Estimates, from a fitted model

At room temperature the ML-estimated Young modulus of Nb6.55Co6.45 (space group R-3m) is approximately 250 GPa.